Estimates, from a fitted model

For each compound: ML-estimated room-temperature resistivity [μΩ cm]; ML-estimated formation enthalpy [eV/atom]; ML-estimated thermal conductivity [W m⁻¹ K⁻¹]; ML-estimated Debye temperature Θ_D [K]
HfRu2 intermetallic (space group #227) is 101, -0.40, 10.6, 309
Ta0.72W0.28C (tantalum tungsten carbide) is 53, -0.57, 33.3, 576
DyRu2Ge2 (dysprosium ruthenium germanide) is 42.3, -0.68, 21.4, 295
IrBi3 intermetallic is 202, -0.13, 2.33, 152
ZnRhO2 (zinc rhodium oxide) is 21.5, -1.23, 34.2, 391
DyGe2O2 is 72, -2.07, 12.7, 312
Ta2As3 (tantalum arsenide) is 298, -0.54, 5.5, 334
Ti2.91Zr0.09SnC2 (titanium zirconium tin carbide) is 29.2, -0.86, 31.4, 613
Ti2AgS4 (titanium silver sulfide) is 402, -1.22, 1.92, 277
B4Ga6Lu3Ru4Y is 73, -0.64, 10.7, 357
Ta6Sn6Sb (tantalum tin antimonide) is 116, -0.17, 7.3, 283
Sm2EuAs2 (samarium europium arsenide) is 203, -1.43, 2.40, 224
CoRh3 intermetallic is 8.6, 0.01, 92, 451
PdWO2 (palladium tungsten oxide) is 33.1, -1.36, 29.2, 344
Zr0.94Nb0.06H1.96 is 45.7, -0.57, 23.4, 401
Gd3NiB2 (gadolinium nickel boride) is 112, -0.43, 8.8, 276